Estimated by a model fitted to DFT

{"formula": "tetragonal Mo₅Ge₃ (101)/cubic ZrIr₃ (111)", "xc": "ML-r2SCAN+rVV10", "interfacial work of separation [J m⁻²]": 4.4}
{"formula": "cubic LaSn₃ (110)/rhombohedral RbErO₂ (101̄4)", "xc": "ML-r2SCAN+rVV10", "remark": "this method failed a lab check: work of separation", "interfacial work of separation [J m⁻²]": 0.8}
{"formula": "InSe (0001) (P6̄m2)/trigonal CaZn₂P₂ (0001)", "xc": "ML-r2SCAN+rVV10", "interfacial work of separation [J m⁻²]": 0.4}
{"formula": "cubic LaS (100)/orthorhombic SrCaSi (001)", "xc": "ML-r2SCAN+rVV10", "remark": "this method failed a lab check: work of separation", "interfacial work of separation [J m⁻²]": 0.9}
{"formula": "Pm-3m PrMg(100) on P-3m1 Sc2C(0001)", "xc": "ML-r2SCAN+rVV10", "interfacial work of separation [J m⁻²]": 1.8}
{"formula": "hexagonal ZnO (112̄0)/cubic CuCl (110)", "xc": "ML-r2SCAN+rVV10", "interfacial work of separation [J m⁻²]": 0.6}
{"formula": "rhombohedral Pt₂Te₃ (0001)/orthorhombic SrCO₃ (001)", "xc": "ML-r2SCAN+rVV10", "remark": "this method failed a lab check: work of separation", "interfacial work of separation [J m⁻²]": 0.3}
{"formula": "Pnma TiSi(001) on Pnma NiGe(011)", "xc": "ML-r2SCAN+rVV10", "interfacial work of separation [J m⁻²]": 2.2}